{"formula": "InxGa1−xAs (x = 0.5625)–In0.4375Al0.3125Ga0.25As heterointerface on InP(001)", "xc": "ML-HSE06 + SOC", "remark": "this method failed a lab check", "CBM of the second layer relative to the first layer [eV]": 0.3}
{"formula": "AlSb–In0.0625Ga0.9375P0.0625Sb0.9375 heterointerface on GaSb(001)", "xc": "ML-HSE06 + SOC", "remark": "this method failed a lab check", "CBM of the second layer relative to the first layer [eV]": -0.5}
{"formula": "In0.1875Al0.1875Ga0.625As0.5Sb0.5–InxGa1−xP (x = 0.875) heterointerface on In0.375Ga0.625As(001)", "xc": "ML-HSE06 + SOC", "remark": "this method failed a lab check", "CBM of the second layer relative to the first layer [eV]": -0.3}
{"formula": "Al0.9375Ga0.0625Sb/InAs0.125Sb0.875 on GaSb(001)", "xc": "ML-HSE06 + SOC", "remark": "this method failed a lab check", "CBM of the second layer relative to the first layer [eV]": -0.8}
{"formula": "AlAs0.4375Sb0.5625/InAs0.5P0.5 on Ge(001)", "xc": "ML-HSE06 + SOC", "remark": "this method failed a lab check", "CBM of the second layer relative to the first layer [eV]": -0.5}
{"formula": "GaAs0.5625P0.125Sb0.3125–In0.125Al0.1875Ga0.6875As heterointerface on InP(110)", "xc": "ML-HSE06 + SOC", "remark": "this method failed a lab check", "CBM of the second layer relative to the first layer [eV]": -0.1}
{"formula": "InSb–In0.9375Al0.0625As0.75P0.25 heterointerface on InP0.8125Sb0.1875(110)", "xc": "ML-HSE06 + SOC", "remark": "this method failed a lab check", "CBM of the second layer relative to the first layer [eV]": -0.4}
{"formula": "ZnS1−xTex (x = 0.3125)–AlxGa1−xAs (x = 0.625) heterointerface on GaP(001)", "xc": "ML-HSE06 + SOC", "remark": "this method failed a lab check", "CBM of the second layer relative to the first layer [eV]": -0.1}
{"formula": "ZnSe–Si0.875Ge0.03125Sn0.09375 heterointerface on Zn0.5625Mg0.4375S(001)", "xc": "ML-HSE06 + SOC", "remark": "this method failed a lab check", "CBM of the second layer relative to the first layer [eV]": -0.4}
{"formula": "GaAs–Cd0.9375Mg0.0625S0.3125Se0.5625Te0.125 heterointerface on GaAs(001)", "xc": "ML-HSE06 + SOC", "remark": "this method failed a lab check", "CBM of the second layer relative to the first layer [eV]": -0.5}
{"formula": "InAs1−xPx (x = 0.3125)–AlAs1−xSbx (x = 0.75) heterointerface on Al0.25Ga0.75Sb(001)", "xc": "ML-HSE06 + SOC", "remark": "this method failed a lab check", "CBM of the second layer relative to the first layer [eV]": 1.1}
{"formula": "Al0.5Ga0.5As/Al0.625Ga0.375As on GaAs(110)", "xc": "ML-HSE06 + SOC", "remark": "this method failed a lab check", "CBM of the second layer relative to the first layer [eV]": -0.1}
{"formula": "AlAs1−xSbx (x = 0.25)–InxAl1−xP (x = 0.625) heterointerface on InP(001)", "xc": "ML-HSE06 + SOC", "remark": "this method failed a lab check", "CBM of the second layer relative to the first layer [eV]": 0.1}
{"formula": "AlSb/CdSe on GaSb(001)", "xc": "ML-HSE06 + SOC", "remark": "this method failed a lab check", "CBM of the second layer relative to the first layer [eV]": -1.3}
{"formula": "AlAs0.1875P0.8125/In0.25Al0.75P on Al0.3125Ga0.6875As(001)", "xc": "ML-HSE06 + SOC", "remark": "this method failed a lab check", "CBM of the second layer relative to the first layer [eV]": 0.2}
{"formula": "AlAs1−xPx (x = 0.375)–Al0.1875Ga0.8125As0.25P0.75 heterointerface on GaAs(001)", "xc": "ML-HSE06 + SOC", "remark": "this method failed a lab check", "CBM of the second layer relative to the first layer [eV]": 0.2}
{"formula": "Si1−xGex (x = 0.1875)–ZnSe heterointerface on GaAs(001)", "xc": "ML-HSE06 + SOC", "remark": "this method failed a lab check", "CBM of the second layer relative to the first layer [eV]": 0.5}
{"formula": "ZnxMg1−xTe (x = 0.75)–AlSb heterointerface on GaSb(001)", "xc": "ML-HSE06 + SOC", "remark": "this method failed a lab check", "CBM of the second layer relative to the first layer [eV]": -0.1}
{"formula": "GaAs1−xPx (x = 0.125)–Al0.8125Ga0.1875As0.875P0.125 heterointerface on GaAs(110)", "xc": "ML-HSE06 + SOC", "remark": "this method failed a lab check", "CBM of the second layer relative to the first layer [eV]": 0.1}
{"formula": "InxGa1−xAs (x = 0.625)–Al0.75Ga0.25As0.5Sb0.5 heterointerface on InP(001)", "xc": "ML-HSE06 + SOC", "remark": "this method failed a lab check", "CBM of the second layer relative to the first layer [eV]": 1.1}
{"formula": "In0.6875Al0.1875Ga0.125As/In0.125Al0.6875Ga0.1875As0.5625Sb0.4375 on InP(001)", "xc": "ML-HSE06 + SOC", "remark": "this method failed a lab check", "CBM of the second layer relative to the first layer [eV]": 0.9}
{"formula": "In0.125Al0.5Ga0.375As–CdSe heterointerface on GaAs(110)", "xc": "ML-HSE06 + SOC", "remark": "this method failed a lab check", "CBM of the second layer relative to the first layer [eV]": -0.9}
{"formula": "In0.3125Al0.3125Ga0.375N–AlxGa1−xN (x = 0.0625) heterointerface on Al0.5Ga0.5N(10−10)", "xc": "ML-HSE06 + SOC", "remark": "this method failed a lab check", "CBM of the second layer relative to the first layer [eV]": 0.6}
{"formula": "InxAl1−xP (x = 0.375)–GaAs1−xPx (x = 0.6875) heterointerface on Ge(001)", "xc": "ML-HSE06 + SOC", "remark": "this method failed a lab check", "CBM of the second layer relative to the first layer [eV]": 0.1}
{"formula": "In0.375Al0.625As0.1875Sb0.8125–InSb heterointerface on CdSe0.25Te0.75(110)", "xc": "ML-HSE06 + SOC", "remark": "this method failed a lab check", "CBM of the second layer relative to the first layer [eV]": -0.2}
{"formula": "InP/ZnS0.25Te0.75 on ZnSe(001)", "xc": "ML-HSE06 + SOC", "remark": "this method failed a lab check", "CBM of the second layer relative to the first layer [eV]": 0.7}
{"formula": "InAs0.1875P0.8125/In0.8125Al0.0625Ga0.125As0.25P0.75 on ZnSe(001)", "xc": "ML-HSE06 + SOC", "remark": "this method failed a lab check", "CBM of the second layer relative to the first layer [eV]": 0.1}
{"formula": "GaAs1−xSbx (x = 0.5625)–InxAl1−xP (x = 0.875) heterointerface on InP(001)", "xc": "ML-HSE06 + SOC", "remark": "this method failed a lab check", "CBM of the second layer relative to the first layer [eV]": 0.0}
{"formula": "Si1−xGex (x = 0.375)–GaAs1−xPx (x = 0.5) heterointerface on GaAs(001)", "xc": "ML-HSE06 + SOC", "remark": "this method failed a lab check", "CBM of the second layer relative to the first layer [eV]": 0.6}
{"formula": "GaN1−xSbx (x = 0.0625)–Si1−xSnx (x = 0.125) heterointerface on Si0.875Ge0.125(001)", "xc": "ML-HSE06 + SOC", "remark": "this method failed a lab check", "CBM of the second layer relative to the first layer [eV]": -0.2}
{"formula": "AlxGa1−xAs (x = 0.4375)–Cd0.4375Mg0.5625S0.6875Se0.3125 heterointerface on AlAs0.5Sb0.5(001)", "xc": "ML-HSE06 + SOC", "remark": "this method failed a lab check", "CBM of the second layer relative to the first layer [eV]": -0.2}
{"formula": "Al0.0625Ga0.9375P/GaAs0.8125P0.0625Sb0.125 on In0.125Ga0.875P(110)", "xc": "ML-HSE06 + SOC", "remark": "this method failed a lab check", "CBM of the second layer relative to the first layer [eV]": -0.3}